non-crystalline Si₀.₇₃K₀.₁₈P₀.₀₉O₁.₇₇₅ by ML-r²SCAN (remark: a learned potential made the glass) => ε(0) 4.87
LuFeO₃ (No. 62), 300 K by ML-r2SCAN+U => lattice thermal conductivity κ_pure of isotopically pure material 4.6 W m⁻¹ K⁻¹
Rb₄SrMo₃O₁₂ (No. 2) by ML-r2SCAN+U => G 11.4 GPa
Cu(001) on HfSiO4(100) (zircon structure) by ML-r2SCAN+rVV10 with HSE06 band edges => Ec − EF at the interface 2.54 eV
Au₂O₃ (No. 43), nitrogen-for-oxygen substitution (N_{O}) by ML-DD-RSH-CAM (remark: further charges may be stable) => donor level (+/0) above Ev 0.42 eV
CaPbGeBr₆ (No. 163) by ML-r2SCAN+rVV10 => predicted band-gap energy 3.07 eV
C₅H₉N₂O₈Er (No. 20) by ML-r2SCAN+rVV10 (remark: without LO-TO splitting) => highest Γ-point phonon frequency 3542 cm⁻¹
F₂SnO₂ (No. 139) by ML-r²SCAN => B0 85 GPa
Sc₃CoFe₅ (No. 1) by ML-r²SCAN => heat of formation -0.17 eV per atom
non-crystalline In₀.₅₄Hf₀.₂₆Ge₀.₂O₁.₇₃ by ML-r2SCAN+rVV10 (remark: a learned potential made the glass) => Young's modulus 109 GPa
Hf₆MgGa₂ (No. 6) by ML-r²SCAN => heat of formation -0.23 eV per atom
BiZnO₃ (No. 2) by ML-HSE06 (remark: without LO-TO splitting) => highest Γ-point phonon frequency 618 cm⁻¹